{"formula": "a-ZrO2-Ta2O5 (molar ratio 71:29)", "xc": "ML-r²SCAN+rVV10", "remark": "a learned potential made the glass", "energy of formation from the elements [eV per atom]": -3.37}
{"formula": "a-SiO2-La2O3-HfO2 (molar ratio 67.4:14.3:18.3)", "xc": "ML-r²SCAN+rVV10", "remark": "a learned potential made the glass", "energy of formation from the elements [eV per atom]": -3.31}
{"formula": "amorphous Ge26Sb24Se36Te14", "xc": "ML-r²SCAN+rVV10", "remark": "a learned potential made the glass", "energy of formation from the elements [eV per atom]": -0.07}
{"formula": "amorphous Si56C35N9 at 2.439 g/cm³", "xc": "ML-r²SCAN+rVV10", "remark": "a learned potential made the glass", "energy of formation from the elements [eV per atom]": 0.11}
{"formula": "a-C56Si22Ni22 (2.732 g/cc)", "xc": "ML-r²SCAN+rVV10", "remark": "a learned potential made the glass", "energy of formation from the elements [eV per atom]": 0.34}
{"formula": "Co66P28Fe6 metallic glass", "xc": "ML-DFT (r2SCAN)", "remark": "a learned potential made the glass", "energy of formation from the elements [eV per atom]": -0.20}
{"formula": "amorphous Nb65Sn19Ga9In7 oxide", "xc": "ML-r²SCAN+rVV10", "remark": "a learned potential made the glass", "energy of formation from the elements [eV per atom]": -2.55}
{"formula": "amorphous Ge9Lu45S46", "xc": "ML-r²SCAN+rVV10", "remark": "a learned potential made the glass", "energy of formation from the elements [eV per atom]": -1.78}